Machine-learning estimates for materials that may not exist (not simulated directly):

According to ML-r2SCAN+rVV10 shifted to the HSE06 gap, CsCa3BeSi2P5 (P1) has an onset of direct absorption at 10 per μm of 2.68 eV.

According to ML-r2SCAN+U shifted to the HSE06 gap, InVMo2O8 (P-3m1) has an onset of direct absorption at 10 per μm of 3.73 eV.

According to ML-r2SCAN shifted to the HSE06 gap, Y2MgO4 (Cmce) has an onset of direct absorption at 10 per μm of 6.31 eV.

According to ML-r2SCAN shifted to the HSE06 gap, BaMnPtO6 (P312) has an onset of direct absorption at 10 per μm of 1.35 eV.

According to ML-r2SCAN shifted to the HSE06 gap, AgPtSbO4 (Imma) has an onset of direct absorption at 10 per μm of 3.33 eV.

According to ML-r2SCAN+U shifted to the HSE06 gap, Y6Fe2CoO12 (P3m1) has an onset of direct absorption at 10 per μm of 3.88 eV.

At the ML-r2SCAN+rVV10 shifted to the HSE06 gap level, SbMo2O7(O3) (P21/m) shows an onset of direct absorption at 10 per μm of 4.06 eV.

At the ML-r2SCAN+U shifted to the HSE06 gap level, Li4CrO4 (Cmcm) shows an onset of direct absorption at 10 per μm of 4.36 eV.

At the ML-r2SCAN+U+rVV10 shifted to the HSE06 gap level, Cs3Mg2CdCl9 (P222) shows an onset of direct absorption at 10 per μm of 6.18 eV.

At the ML-r2SCAN+U shifted to the HSE06 gap level, Sr3LaMn2Ge2O12 (P21) shows an onset of direct absorption at 10 per μm of 2.16 eV.

According to ML-r2SCAN+rVV10 shifted to the HSE06 gap, C14H16N14Mg (C2/m) has an onset of direct absorption at 10 per μm of 5.41 eV.

At the ML-r2SCAN shifted to the HSE06 gap level, Zn3Ag4PdO6 (R-3) shows an onset of direct absorption at 10 per μm of 2.64 eV.

At the ML-r2SCAN+U shifted to the HSE06 gap level, MgNiZrO4 (P21/c) shows an onset of direct absorption at 10 per μm of 5.44 eV.

According to ML-r2SCAN+rVV10 shifted to the HSE06 gap, Tl7Cl9 (Pa-3) has an onset of direct absorption at 10 per μm of 4.04 eV.

According to ML-r2SCAN shifted to the HSE06 gap, K2Cr2OsO6 (C2/m) has an onset of direct absorption at 10 per μm of 2.63 eV.

According to ML-r2SCAN+rVV10 shifted to the HSE06 gap, Cs2AgAsI6 (P312) has an onset of direct absorption at 10 per μm of 2.31 eV.